compound  theory  unrelaxed separation energy per unit area [J m-2]
monolayer BiOCl on Cu(100)  ML-r2SCAN+rVV10  0.47
PtTe2 monolayer on a Mo(110) electrode  ML-r2SCAN+rVV10  1.95
monolayer PdSe2 on Co(0001)  ML-r2SCAN+rVV10  2.96
Bi2Te3 monolayer on a W(111) electrode  ML-r2SCAN+rVV10  3.15
GeS monolayer on a Ti(0001) electrode  ML-r2SCAN+rVV10  5.53
HfSe2 monolayer on an Au(100) electrode  ML-r2SCAN+rVV10  0.66
WS2 monolayer on an As(0001) electrode  ML-r2SCAN+rVV10  0.27
PtSe2 monolayer on a CoSi2(110) electrode  ML-r2SCAN+rVV10  1.03